Compound  Space group  Case  Method  Remark  Result
ordered Cd₀.₅Zn₀.₅Se  P-4m2  Sn substituting for Zn  ML-HSE06 hybrid DFT  further charges may be stable  (0/-) acceptor level above the valence band 2.20 eV
Pd₃Sn(100) [Pm-3m]/LiF(100) [Fm-3m] interface  -  -  ML-r²SCAN+rVV10 with HSE06 band edges  this method failed a lab check  Schottky barrier to the conduction band 5.58 eV
NaCaBe2(BO3)2F  Cc  (010) surface, from the bulk band edges  ML-r2SCAN meta-GGA  -  ionization energy 7.11 eV
Ag(001) deposited on Zr-terminated Zr₂SnC(0001)  -  -  ML-r²SCAN+rVV10  this method failed a lab check  interfacial cleavage energy 3.14 J m⁻²
Sb(0001) deposited on NbO(110)  -  -  ML-r²SCAN+rVV10  this method failed a lab check  interfacial cleavage energy 1.79 J m⁻²
P4/nmm LaOBr(001) on I-42d AgGaS2(101)  -  -  ML-r²SCAN+rVV10  this method failed a lab check  work of separation (WoS) 0.21 J m⁻²
In0.1875Al0.5Ga0.3125P/In0.0625Al0.25Ga0.6875As0.4375Sb0.5625 on GaAs(001)  -  -  ML-HSE06+SOC  this method failed a lab check  valence band lineup (In₀.₁₈₇₅Al₀.₅Ga₀.₃₁₂₅P measured from In₀.₀₆₂₅Al₀.₂₅Ga₀.₆₈₇₅As₀.₄₃₇₅Sb₀.₅₆₂₅) -1.30 eV
CuTl6Ga2O8  Fm-3m  (110) surface, from the bulk band edges  ML-HSE06 hybrid DFT  -  ionization energy 4.97 eV
Be4 Hg1 S5  C2  -  ML-HSE06 hybrid DFT  -  estimated energy band gap 3.48 eV
Be2Al2O5  Cm  -  ML-r2SCAN meta-GGA  -  conduction-band effective mass 0.50 mₑ
Bi12 O20 Ti1  R3  (02-21) surface plane  ML-r2SCAN meta-GGA  -  surface energy γ 0.46 J m⁻²
Be6 Ca13 O29 P4  Pc  -  ML-r2SCAN meta-GGA  -  estimated energy band gap 5.19 eV
pyrochlore Ca₂Nb₂O₇  -  -  ML-r2SCAN meta-GGA  without LO-TO splitting  highest phonon wavenumber at q = 0 (without LO–TO splitting) 876 1/cm
P7HNi  Pnma  (010) surface  ML-r2SCAN meta-GGA  -  ionization energy 5.15 eV
LaSiON glass (27 at.% La, 14.5 at.% Si, 36.2 at.% O and 22.2 at.% N)  -  -  ML-r²SCAN+rVV10  a learned potential made the glass  density 5.44 g/cm³
hexagonal close-packed W  -  dilute Al impurity  ML-r2SCAN meta-GGA  -  solution energy relative to the elemental solute 0.14 eV
Bi1 H3 Hf1 O5 P1  P-1  -  ML-HSE06 hybrid DFT  -  high-frequency dielectric constant ε∞ 3.58
Lu1 O4 Ta1  P2/c  -  ML-HSE06 hybrid DFT  -  εs 16.9
junction between InP₀.₉₃₇₅As₀.₀₆₂₅ and Al₀.₁₈₇₅Ga₀.₈₁₂₅As₀.₇₅Sb₀.₂₅ on GaSb(001)  -  -  ML-HSE06+SOC  this method failed a lab check  valence band lineup (InAs₀.₀₆₂₅P₀.₉₃₇₅ measured from Al₀.₁₈₇₅Ga₀.₈₁₂₅As₀.₇₅Sb₀.₂₅) -0.56 eV
Ta4VRu3  Pmmm  -  ML-r2SCAN meta-GGA  -  formation energy per atom -0.37 eV atom⁻¹
Fe1 La5 Mn3 W1  Amm2  (100) surface plane  ML-r2SCAN meta-GGA  -  work function 2.58 eV
Cd1 Ge1 N2  I-42d  Si substituting for N  ML-HSE06 hybrid DFT  further charges may be stable  (+/0) donor level above the valence band 1.34 eV
Au2 Fr2 Pb1 Sb3 Yb6  I4mm  -  ML-r²SCAN+rVV10  -  bulk modulus B 33.3 GPa
Cu1 Rb1 S1  Cmcm  -  ML-r²SCAN+rVV10  -  shear modulus 7.8 GPa